Rough figures, taken from calculations and perturbed at random.

Applied to Si on In's site next to a vacancy of O in bixbyite In2O3 (Ia-3), approximate DFT-HSE06 gives the binding energy (positive if they attract) (between neutral defects) as about 0.42 eV.
The entry for C substituting for Ge in the film of an amorphous Ti0.50(Si,Ge)0.50 contact on Si0.5Ge0.5 (site 1, 5 Ti and 1 Ge neighbors, sample 13) records the approximate r²SCAN (Ansatz, on VASP's structure, force limit: 0.1, k points: 4) segregation energy from the bulk as about -0.99 eV.
Question: For silicon(110) grown on SrCu2O2(100), what is the valence offset (film less substrate) in approximate r²SCAN+rVV10 with HSE06 band edges? Answer: about 1.31 eV.
Going by approximate DFT-HSE06, the energy relative to the main interface site (in place of As, in the interior of GaAs) for the Te-on-As substitutional defect at the interface of AlAs on (001)-oriented GaAs (1.56 × 10¹⁴ atoms per square centimeter) should be 0.0 eV.
With approximate r²SCAN+rVV10 with HSE06 band edges, the valence offset (film less substrate) for MgSe2(100) grown on silicon(111) is about -1.57 eV.
In the approximate r²SCAN+rVV10 with HSE06 band edges description of tin niobate (100) grown on dicalcium silicate (010), the conduction offset (film less substrate) is -1.25 eV.
The short answer is that the approximate DFT-HSE06 migration barrier (in all three dimensions) for interstitial Ag diffusion in zinc-blende gallium monophosphide (F-43m, q = +1) is about 0.54 eV.
The shift of the band offsets (AlN less GaN) for Sc in place of Al or Ga at the interface of AlN on GaN(0001) (2.85×10¹⁴ per cm²), according to approximate DFT-HSE06, is -0.03 eV.
The approximate DFT-r2SCAN transition level above valence band (0/-1) for the V_Si–Li_i pair in elemental silicon-I (remark: the atom fills the vacancy) is 0.24 eV.
Method: approximate DFT-r2SCAN; property: segregation energy (from the interior of Si); structure: nitrogen occupying Ge or Si lattice sites at the interface of Si0.75Ge0.25 on (001)-oriented silicon (0.84 × 10¹⁴ atoms per square centimeter) (remark: another sort of site lies lower; the alloy is an ordered stand-in; a nearly equal site gives another shift); value: about -0.17 eV.
Checked the approximate HSE06 (VASP, on a learned potential's structure, coarse mesh) segregation energy per defect for the Ir Σ5(210) GB with S substituting for Ir at the expanded site and got -2.20 eV.
Evaluating the transition level above valence band (0/-1) for the Al_Zr defect in hafnium zirconate (HfZrO4) (Pc, ordered arrangement of the alloy atoms) with approximate DFT-r2SCAN gives about 0.6 eV.
